Surrogate-model predictions

| crystal | space group | system | functional | result |
|---|---|---|---|---|
| diamond cubic Si | Fd3̄m, #227 | substitutional N impurity next to interstitial Co (N_Si–Coᵢ) | ML-HSE06 hybrid DFT | association energy (N_Si′ + Coᵢ• ⇌ (N_Si–Coᵢ)×, isolated defects minus complex) 1.57 eV |
| zinc-blende InP | F-43m | F on P's site next to Mg on In's site | estimated HSE06 hybrid DFT | association energy (neutral pair from neutral constituents, isolated defects minus complex) 1.93 eV |
| beta-Ga₂O₃ | - | Ga-site Na next to interstitial Mn (Na_Ga–Mnᵢ) | estimated HSE06 hybrid DFT | association energy (Na_Ga′′ + Mnᵢ• ⇌ (Na_Ga–Mnᵢ)′, isolated defects minus complex) 1.37 eV |
| HfZrO4 | Pc | Ba on Zr's site next to Si on Hf's site, an ordered alloy | ML-predicted HSE06 hybrid DFT | association energy (neutral pair from neutral constituents, isolated defects minus complex) 1.79 eV |
| 4H-SiC | P6₃mc, #186 | C-site B next to interstitial Li (B_C–Liᵢ) | ML-HSE06 hybrid DFT | association energy (B_C′ + Liᵢ• ⇌ (B_C–Liᵢ)×, isolated defects minus complex) 1.03 eV |
| orthorhombic HfO₂ | Pca2₁, #29 | Hf-site Mg next to interstitial Cr (Mg_Hf–Crᵢ) | ML-predicted HSE06 hybrid DFT | association energy (Mg_Hf′′ + Crᵢ• ⇌ (Mg_Hf–Crᵢ)′, isolated defects minus complex) 1.06 eV |
| zinc-blende GaP | F4̄3m, #216 | Ga-site Cd next to P-site Se (CdGa–SeP) | ML-estimated HSE06 hybrid DFT | association energy (neutral pair from neutral constituents, isolated defects minus complex) 2.82 eV |
| 2H-WS2 | P63/mmc | O on S's site next to interstitial Fe | ML-predicted HSE06 hybrid DFT | association energy (neutral pair from neutral constituents, isolated defects minus complex) 0.11 eV |
| rutile SnO₂ | P4₂/mnm, #136 | Sn-site Ge next to Sn-site Sc (GeSn–ScSn) | ML-estimated HSE06 hybrid DFT | association energy (neutral pair from neutral constituents, isolated defects minus complex) 0.33 eV |
| CuAu-I ordered In₀.₅Ga₀.₅As | P4̄m2, #115 | As-site O next to interstitial Cu (O_As–Cuᵢ), chemically ordered alloy | ML-predicted HSE06 hybrid DFT | association energy (Fermi energy at the valence band edge, isolated defects minus complex) -0.2 eV |
| anatase TiO2 | I41/amd | Al on Ti's site next to Ge on Ti's site | ML-predicted HSE06 hybrid DFT | association energy (Al_Ti′ + Ge_Ti× ⇌ (Al_Ti–Ge_Ti)′, isolated defects minus complex) 0.06 eV |
| theta-Al₂O₃ | - | Al-site Li next to O-site P (LiAl–PO) | estimated HSE06 hybrid DFT | association energy (Li_Al′′ + P_O′ ⇌ (Li_Al–P_O)′′′, isolated defects minus complex) -1.15 eV |
| zinc-blende Si₀.₅Ge₀.₅ | F4̄3m, #216 | Ge-site S next to Si-site Sb (SGe–SbSi), chemically ordered alloy | ML-predicted HSE06 hybrid DFT | association energy (neutral pair from neutral constituents, isolated defects minus complex) 1.1 eV |
| baddeleyite (ZrO₂) | - | Zr-site W next to interstitial F (W_Zr–Fᵢ) | ML-predicted HSE06 hybrid DFT | association energy (neutral pair from neutral constituents, isolated defects minus complex) 2.6 eV |
| wurtzite GaN | P63mc | interstitial Li next to interstitial O | surrogate HSE06 hybrid DFT | association energy (Liᵢ• + Oᵢ′′ ⇌ (Liᵢ–Oᵢ)′, isolated defects minus complex) 1.5 eV |
| diamond-cubic Ge | Fd-3m | C on Ge's site next to La on Ge's site | ML-estimated HSE06 hybrid DFT | association energy (Fermi energy at mid-gap, isolated defects minus complex) 1.02 eV |
| zircon-type HfSiO₄ | - | Si-site Sn next to a vacant Si site (SnSi–VSi) | surrogate HSE06 hybrid DFT | association energy (neutral pair from neutral constituents, isolated defects minus complex) 0.54 eV |
| cubic In₂O₃ | - | In-site La next to In-site Ti (LaIn–TiIn) | ML-estimated HSE06 hybrid DFT | association energy (neutral pair from neutral constituents, isolated defects minus complex) 0.18 eV |
| 2H-MoS₂ | P6₃/mmc, #194 | Mo-site Mn next to S-site Se (MnMo–SeS) | ML-HSE06 hybrid DFT | association energy (Mn_Mo• + Se_S× ⇌ (Mn_Mo–Se_S)•, isolated defects minus complex) -0.01 eV |
| h-BN | P63/mmc | C on B's site next to F on N's site | ML-estimated HSE06 hybrid DFT | association energy (Fermi energy at the conduction band edge, isolated defects minus complex) 2.68 eV |
| zinc-blende GaAs | F4̄3m, #216 | Ga-site Be next to Ga-site Cd (BeGa–CdGa) | ML-HSE06 hybrid DFT | association energy (Fermi energy at mid-gap, isolated defects minus complex) -0.24 eV |
| fluorite CeO₂ | - | interstitial Cl next to interstitial Na (Clᵢ–Naᵢ) | surrogate HSE06 hybrid DFT | association energy (Clᵢ′ + Naᵢ• ⇌ (Clᵢ–Naᵢ)×, isolated defects minus complex) 0.52 eV |
| wurtzite AlN | P63mc | As on Al's site next to S on N's site | ML-HSE06 hybrid DFT | association energy (As_Al′′ + S_N• ⇌ (As_Al–S_N)′, isolated defects minus complex) 2.17 eV |
| B4 ZnO | - | Zn-site Ga next to Zn-site Sn (GaZn–SnZn) | ML-estimated HSE06 hybrid DFT | association energy (Ga_Zn• + Sn_Zn• ⇌ (Ga_Zn–Sn_Zn)••, isolated defects minus complex) -0.49 eV |
| sinoite (Si₂N₂O) | - | Si-site Li next to a N-on-Si antisite defect (LiSi–NSi) | ML-predicted HSE06 hybrid DFT | association energy (Fermi energy at mid-gap, isolated defects minus complex) 1.92 eV |
| rock-salt MgO | - | Mg-site Al next to interstitial Li (Al_Mg–Liᵢ) | estimated HSE06 hybrid DFT | association energy (Al_Mg• + Liᵢ• ⇌ (Al_Mg–Liᵢ)••, isolated defects minus complex) -0.37 eV |
| cubic C | Fd3̄m, #227 | substitutional B impurity next to a vacancy (BC–VC) | ML-HSE06 hybrid DFT | association energy (neutral pair from neutral constituents, isolated defects minus complex) 3.88 eV |
| rhombohedral LaAlO₃ | R3̄c, #167 | vacant La site next to interstitial Co (Va_La–Coᵢ) | surrogate HSE06 hybrid DFT | association energy (Va_La′′′ + Coᵢ•• ⇌ (Va_La–Coᵢ)′, isolated defects minus complex) 2.69 eV |
| alpha-quartz SiO₂ | - | Si-site B next to interstitial Cr (B_Si–Crᵢ) | ML-predicted HSE06 hybrid DFT | association energy (Fermi energy at the valence band edge, isolated defects minus complex) 1.61 eV |
| tetragonal ZrSiO₄ | I4₁/amd, #141 | Zr-site Na next to Si-site Y (NaZr–YSi) | surrogate HSE06 hybrid DFT | association energy (Na_Zr′′ + Y_Si′ ⇌ (Na_Zr–Y_Si)′′′, isolated defects minus complex) 0.16 eV |
| cuprite (Cu₂O) | - | O-site C next to interstitial vanadium | ML-predicted HSE06 hybrid DFT | association energy (C_O′ + vanadiumᵢ• ⇌ (C_O–vanadiumᵢ)×, isolated defects minus complex) 2.42 eV |
| zinc-blende ZnS | F4̄3m, #216 | Zn-site Be next to a vacant S site (BeZn–VS) | ML-HSE06 hybrid DFT | association energy (neutral pair from neutral constituents, isolated defects minus complex) 0.18 eV |